Estimates, from a fitted model

# ML-estimated coefficient of thermal expansion [10⁻⁶/K]; ML-estimated highest zone-centre phonon frequency [cm⁻¹]; ML-estimated thermal conductivity k [W/(m K)]
Ca2.99Er0.01Sb1.5Bi0.5, 17.9, 224, 1.04
Cr2Se2S9, 18.8, 485, 2.32
PbGd2Si2O8, 7.8, 975, 1.69
Cu2Sn2SbAs3, 9.3, 228, 8.4
TiNiF6, 20.7, 665, 3.07
SeO, 32.3, 676, 3.74
SrBi2O4, 17.7, 640, 1.76
NdHO2, 12.2, 2364, 3.06
Ru3C [Pnma], 6.6, 564, 19.1
Hf6P2Al, 9.1, 396, 14.0
CoHSe2, 14.6, 1247, 3.38
AsIn6, 21.3, 152, 18.5
CoLaO6SrTi, 10.3, 791, 2.57
Ru0.95Rh0.05C [F-43m, #216], 5.7, 696, 34.7
NaScZr2O6, 8.9, 775, 3.10
EuMg1.4Tl0.6 [Pnma, #62], 21.1, 197, 10.7
Ga2Si2O7, 4.1, 1158, 7.9
La2Y5Ge11, 14.4, 239, 7.9
MgAl2, 20.3, 293, 149
Ca2Be2Co2CO9, 10.6, 1419, 2.75
AgY(WO4)2, 9.6, 912, 1.93
Gd1.53Y0.47O3, 8.7, 605, 4.77
BIn2S, 13.0, 731, 17.3
Cr2TiPdC2, 9.3, 729, 10.4
RbCd4In5Se12, 10.9, 242, 1.09
Mg3Sm2Ge6Te18, 13.6, 285, 0.59
ZrC0.9118N0.0282, 7.1, 508, 32.3
Mo0.37V0.63, 7.8, 312, 58
Al0.9018Ti0.1002Fe0.003HO2 [Pnma, #62], 8.5, 2184, 6.8
Be2PbO4, 7.3, 870, 7.4
LaSe13, 21.0, 270, 0.63
Tl3AgAs4Se8 [C2/c], 19.7, 253, 0.453